an ML model of a dielectric-dependent hybrid with spin–orbit coupling predicts that the BiSc₀.₂₅Al₀.₇₅O₃/NaSbO₃ interface grown on SrTiO₃(001) (remark: this method failed a lab check) has an Ev(BiAl₀.₇₅Sc₀.₂₅O₃) - Ev(NaSbO₃) of 1.51 eV. an ML model of a dielectric-dependent hybrid with spin–orbit coupling predicts that PbZrO3/KNb0.5Sb0.5O3 on PbZrO3(001) (remark: this method failed a lab check) has an Ec(KNb₀.₅Sb₀.₅O₃) - Ec(PbZrO₃) of -0.59 eV. ML-r2SCAN gives Ta₁₂MoO₃₃ (C2, #5) a ΔEf of -3.03 eV per atom. ML-r2SCAN predicts that amorphous HfSiO₄ with a Nb₃Bi metal gate (remark: a learned potential made the glass) has an unrelaxed W_sep of 0.43 J/m2. ML-r2SCAN with HSE06 band edges gives a C-for-As substitution (C_As) in Ag₃AsS₄ (Pmn2₁, #31) (remark: further charges may be stable) an ε(0/1−) − Ev of 0.39 eV. ML-r2SCAN+U and HSE06 predicts that Cu₂Nb₄O₁₁ (C2/c, #15) has a static dielectric constant of 54.2. ML-r2SCAN predicts that PuFeV₄ (Cmmm, #65) has a free-carrier plasma frequency of 2.78 eV. ML-r2SCAN+rVV10 gives Cs₂S₂O₆ (P6₃mc, #186) (remark: without LO-TO splitting) a highest optical phonon frequency at Γ of 1244 cm-1. ML-r2SCAN+rVV10 with HSE06 band edges gives PtTe₂ monolayer in contact with NiSi₂ (111) (remark: this method failed a lab check) an n-type Schottky barrier height of 0.81 eV. ML-r2SCAN predicts that the (101) surface of La2TeO6 (I41/acd) has an ionization potential of 6.17 eV. ML-r2SCAN with hybrid band edges predicts that WS₂ monolayer covered by amorphous Si₀.₈La₀.₂O₁.₉ (remark: a learned potential made the glass; this method failed a lab check) has an electron tunneling barrier of 2.60 eV. ML-r2SCAN with HSE06 band edges gives a C-for-Bi substitution (C_Bi) in Bi₆HfO₈(PO₄)₂ (C2, #5) (remark: further charges may be stable) an ε(0/1−) − Ev of 2.67 eV. ML-r2SCAN+rVV10 gives Cu₅Ge₃ (P6₃/mcm, #193) a predicted energy band gap of 0.00 eV. ML-r2SCAN+rVV10 with HSE06 band edges gives Pm-3m YAg(110) on P63/mmc InGaO3(10-12) (remark: this method failed a lab check) an n-type Schottky barrier height of -0.42 eV. ML-r2SCAN with hybrid band edges gives GaN covered by amorphous La₀.₇Zr₀.₃O₁.₄₁N₀.₁₆ (remark: a learned potential made the glass; this method failed a lab check) an electron tunneling barrier of 1.50 eV. ML-r2SCAN+rVV10 gives the AcS₃ bilayer (remark: this method failed a lab check) a separation energy per unit area of 0.304 J/m2.